Surrogate-model predictions

Within ML-estimated HSE06, C on O's site next to Fe on Al's site in alpha-Al2O3 (R-3c) is found to have a binding energy ((C_{O}–Fe_{Al})⁰ formed from C_{O}⁰ + Fe_{Al}⁰, positive means attraction) of 1.19 eV.

Substitutional titanium on the hafnium site complexed with substitutional niobium on the hafnium site in monoclinic hafnium oxide (P2₁/c, monoclinic) was studied in surrogate HSE06, where its binding energy (neutral defects, positive means attraction) equals 0.35 eV.

Within estimated HSE06, B on C's site next to Sb on C's site in 3C-SiC (F-43m) is found to have a binding energy (neutral defects, positive means attraction) of 2.21 eV.